Properties predicted by machine learning for possibly hypothetical materials (not first-principles results)

Within ML-HSE06 with spin-orbit coupling, TiSi₃Ge₄O₁₆ (space group C222) is found to have a predicted band gap of 5.38 eV.
Hf7ThO16 (space group P-1) was studied in ML-r2SCAN meta-GGA, where its static permittivity equals 19.3.
β-Al0.25In0.5Ga1.25O3/β-Ga2O3 on β-Al0.75Ga1.25O3(−201) was studied in an ML model of a dielectric-dependent hybrid with spin–orbit coupling (remark: this method failed a lab check), where its electron barrier from the first layer into the second equals 0.13 eV.
Be₂As₂O₇ (space group Cmmm) was studied in ML-r2SCAN meta-GGA, where its static permittivity equals 12.0.
amorphous Zr50Ta50 oxide was studied in ML-r2SCAN with HSE06's shift (remark: a learned potential made the glass; this method failed a lab check), where its predicted Tauc gap equals 4.79 eV.
The (112̄0) facet of HgZnSeS (space group R3m) (from the bulk band edges) was studied in ML-HSE06 hybrid DFT, where its ionization potential equals 5.86 eV.
The (1 0 3) facet of FeCo₅Ni₂ (space group I4/mmm) was studied in ML-RPBE, where its adsorption energy of H by RPBE equals -0.44 eV.
The (0 1 0) facet of Pd₈Ag₂Al (space group C2/m) was studied in ML-r2SCAN meta-GGA, where its work function equals 4.81 eV.
Ta on W's site in Rb2WO4 (space group C2/m) (in the growth that favours it most) was studied in ML-r2SCAN with HSE06 band edges (remark: further charges may be stable), where its formation energy with Fermi level in mid gap equals 0.61 eV.
Within ML-r2SCAN meta-GGA, CaZnSi2As4 (space group I-4) is found to have a static permittivity of 16.4.
Al4Nb2O11 (space group Cmm2) was studied in ML-HSE06 hybrid DFT, where its electronic permittivity equals 3.68.
Within ML-r2SCAN meta-GGA, Nd10InCoSb4 (space group I422) is found to have a bulk modulus of 55 GPa.